Approximate values from a learned model for possibly hypothetical materials (not calculations)

Compound & Space group & System & Method & Remark & Result \\
\hline
amorphous Hf38Sr34Ta16Nb12 oxide & - & - & ML-r2SCAN+rVV10 & a learned potential made the glass & material density 6.81 g/cm³ \\
interface between Os(0001) and YF3(111) & - & - & ML-r2SCAN+rVV10 with HSE06 band edges & - & barrier height ΦBn 4.38 eV \\
3C-SiC(110) contacted by HfAl3 & - & - & ML-r2SCAN with HSE06 band edges & this method failed a lab check & barrier height ΦBn 0.65 eV \\
rhombohedral AgMnSe2 & #160 & - & ML-r²SCAN & - & formation energy -0.50 eV/atom \\
amorphous Al45Fe24B31 & - & - & ML-r²SCAN & a learned potential made the glass & energy of formation from the elements -0.02 eV/atom \\
amorphous 79SiO2-11HfO2-10MgO (mol%) & - & - & ML-r2SCAN+rVV10 & a learned potential made the glass & material density 2.99 g/cm³ \\
Mg2C & Fm-3m & Li on Mg's site & ML-HSE & further charges may be stable & transition level ε(+1/0) measured from the VBM 0.07 eV \\
La2(SO3)3 & P-1 & - & ML-r²SCAN & - & mh 6.9 m₀ \\
cubic SrSm2O4 (strontium samarium oxide) & #227 & V_Sr & ML-r2SCAN with HSE06 band edges & further charges may be stable; 4f levels left out & transition level ε(+1/0) measured from the VBM 0.95 eV \\
Fm-3m Ac(100) on R-3 CaSnO3(10-14) & - & - & ML-r2SCAN+rVV10 with HSE06 band edges & this method failed a lab check & barrier height ΦBn 0.14 eV \\
Cmcm Pd3S(110) on P2/c LuTaO4(010) & - & - & ML-r2SCAN+rVV10 with HSE06 band edges & this method failed a lab check & barrier height ΦBn 1.42 eV \\
amorphous La46Si43Hf11 oxynitride with 31% N & - & - & ML-r2SCAN+rVV10 & a learned potential made the glass & Young's modulus E 95 GPa \\
tetragonal Li2RaSe2 & #139 & - & ML-r²SCAN & - & G-modulus 23.3 GPa \\
bilayer HfZrS4 & - & - & ML-r2SCAN+rVV10 & this method failed a lab check & work of separation 0.274 J m-2 \\
Ag2SiSe3 & P212121 & (001) surface, from the bulk band edges & ML-r²SCAN & - & ionization potential 5.56 eV \\
junction between AlAs1−xPx (x = 0.4375) and AlAs0.125P0.6875Sb0.1875, pseudomorphic on Ge(110) & - & - & ML-HSE06+SOC & this method failed a lab check & ΔEc (second layer relative to the first layer) -0.07 eV \\